Within ML-r²SCAN+rVV10, La3CuSe6 (P21/m, #11) is found to have an estimated band gap of 0.4 eV.
Bi4Se3 (0001) (R-3m)/Y2O3 (110) (Ia-3) was studied in ML-r²SCAN+rVV10 with HSE06 band edges (remark: this method failed a lab check), where its n-type Schottky barrier equals 3.3 eV.
Pd7W8TcO32 (Cm) was studied in ML-r²SCAN+U, where its G-modulus equals 43 GPa.
Ga3AlSe6 (Pc, #7) was studied in ML-r²SCAN+rVV10, where its effective mass of electrons equals 0.24 mₑ.